rhombohedral MgNb2SnO6 (magnesium niobium tin oxide) (R3, rhombohedral) by ML-r2SCAN+U and HSE06 => abs(dh) 11.5 pC/N
NaAsSe2 (Cc) by ML-r2SCAN meta-GGA => abs(dh) 6.3 pC/N
ZnCr4NiGeO5F8 (P1) by ML-r2SCAN+U and HSE06 => abs(dh) 2.3 pC/N
Cd2HgTe3 (Imm2) by ML-r2SCAN meta-GGA => abs(dh) 0.2 pC/N
Cu2InGaO4 (I-42m) by ML-r2SCAN meta-GGA => abs(dh) 0.3 pC/N
monoclinic YSb3Te6 (Cm, monoclinic) by ML-r2SCAN+rVV10 and r2SCAN => abs(dh) 10.4 pC/N
cubic BiRhS (bismuth rhodium sulfide) (P213, cubic) by ML-r2SCAN meta-GGA => abs(dh) 0.0 pC/N
SrLa2Tl2O7 (I4mm) by ML-r2SCAN+U and HSE06 => abs(dh) 1.8 pC/N
monoclinic C17H19Co (P21, monoclinic) by ML-r2SCAN meta-GGA => abs(dh) 1.4 pC/N
orthorhombic LaY3V4O16 (lanthanum yttrium vanadium oxide) (C222, orthorhombic) by ML-r2SCAN meta-GGA => abs(dh) 0.0 pC/N
KTbSiS4 (P212121) by ML-r2SCAN+rVV10 and r2SCAN => abs(dh) 0.1 pC/N
rhombohedral K3AsO4 (R3c, rhombohedral) by ML-r2SCAN meta-GGA => abs(dh) 2.1 pC/N
NaZnAlSe3 (Cm) by ML-r2SCAN meta-GGA => abs(dh) 1.1 pC/N
InV(P2O7)2 (P1) by ML-r2SCAN+U and HSE06 => abs(dh) 3.7 pC/N
CaGa2As2O7 (R32) by ML-r2SCAN meta-GGA => abs(dh) 0.0 pC/N
AgBi5O8 (F-43m) by ML-r2SCAN+rVV10 and r2SCAN => abs(dh) 0.0 pC/N
hexagonal Na6MnSe4 (sodium manganese selenide) (P63mc, hexagonal) by ML-r2SCAN+rVV10 and HSE06 => abs(dh) 2.8 pC/N
monoclinic ordered In2Te1.5Se1.5 (Cm, monoclinic) by ML-r2SCAN+rVV10 and r2SCAN => abs(dh) 3.4 pC/N
MnBeTe2 (Pmc21) by ML-r2SCAN meta-GGA => abs(dh) 0.7 pC/N
monoclinic Cu2MgSiSe3O (Cm, monoclinic) by ML-r2SCAN meta-GGA => abs(dh) 1.7 pC/N
monoclinic CsSbB2O6 (Cc, monoclinic) by ML-r2SCAN meta-GGA => abs(dh) 0.5 pC/N
tetragonal I2RuPtSn2 (I-42d, tetragonal) by ML-r2SCAN meta-GGA => abs(dh) 0.4 pC/N
SrCaZnHgP4 (Pmn21) by ML-r2SCAN+rVV10 and r2SCAN => abs(dh) 2.5 pC/N
monoclinic InBi3O6 (indium bismuth oxide) (Cm, monoclinic) by ML-r2SCAN meta-GGA => abs(dh) 16.9 pC/N
orthorhombic Ba2Lu2O5 (barium lutetium oxide) (Ima2, orthorhombic) by ML-r2SCAN meta-GGA => abs(dh) 1.3 pC/N
tetragonal SrLi2F8 (strontium lithium fluoride) (I422, tetragonal) by ML-r2SCAN meta-GGA => abs(dh) 0.0 pC/N
tetragonal Ag2BeGeSe4 (I-4, tetragonal) by ML-r2SCAN meta-GGA => abs(dh) 0.0 pC/N
tetragonal AgCuHgPTe4 (I-4, tetragonal) by ML-r2SCAN+rVV10 and r2SCAN => abs(dh) 0.1 pC/N
orthorhombic RaSrZnP2 (radium strontium zinc phosphide) (Cmc21, orthorhombic) by ML-r2SCAN+rVV10 and r2SCAN => abs(dh) 9.2 pC/N
BaSrCdP2 (Cmc21) by ML-r2SCAN+rVV10 and r2SCAN => abs(dh) 5.5 pC/N
orthorhombic Sr3B2N4 (P212121, orthorhombic) by ML-r2SCAN meta-GGA => abs(dh) 0.1 pC/N
orthorhombic C8H20BCsO4 (P21212, orthorhombic) by ML-r2SCAN+rVV10 and r2SCAN => abs(dh) 0.0 pC/N